In place of calculations or measurements, all entries below give a machine-learned model's estimate of what the named method would yield. Some random noise has been added.

The binding energy (energy released when two neutral defects form a neutral pair) for the Be-on-Hf substitution as a nearest neighbour of a single Pd interstitial in monoclinic HfO2, according to estimated HSE06, is 5.85 eV.
According to estimated HSE06, the binding energy (drop in energy from two distant neutral defects to one neutral pair) for a vacant B site in zinc-blende BAs after capturing Ru at an interstitial site equals about 3.8 eV.
The estimated HSE06 value of the neutral-state binding energy for rutile SnO2 with a single Hf interstitial sitting right next to the Cu interstitial is about -0.83 eV.
For reference, the estimated HSE06 pair binding energy (energy of the isolated neutral defects minus that of the neutral pair) for substitutional Be on the Si site with O at an interstitial site as its nearest neighbour in 3C-SiC is 2.0 eV.
With exchange and correlation described by estimated HSE06, the neutral-state binding energy for InGaZnO4 with Fe substituting for Ga sitting right next to one H atom in an interstitial position is 1.11 eV.
Within estimated HSE06, the defect-pair binding energy for substitutional P on the Mg site in the first coordination shell of Se on the O sublattice in rock-salt MgO (remark: all defects neutral) comes to 0.9 eV.
With exchange and correlation described by estimated HSE06, the pair binding energy (neutral charge states, negative if unbound) for a pair of adjacent defects in bulk 2H-WSe2 comprising the Cl interstitial and one Pd atom in place of a host W atom is 1.1 eV.
Note that the estimated HSE06 pair binding energy (energy of the isolated neutral defects minus that of the neutral pair) for a complex of Hf substituting for Zn and the Li-on-Zn substitution at nearest-neighbour separation in ZnTe is 2.38 eV.
Our estimated HSE06 estimate of the neutral complex binding energy for interstitial H next to the Se_O substitutional defect in wurtzite BeO is -0.2 eV.
Estimated HSE06 predicts the pair dissociation energy (energy needed to split the neutral pair into isolated neutral defects) for AlN containing the H_N substitutional defect and the Zr_i defect as nearest neighbours to be 2.2 eV.
[estimated HSE06] The defect-defect binding energy for one Zn atom in place of a host In atom with a vacancy on the Ga sublattice as its nearest neighbour in In0.5Ga0.5As, with In and Ga in alternate (001) planes (the real alloy is mostly random) (remark: all defects neutral) is 0.7 eV.
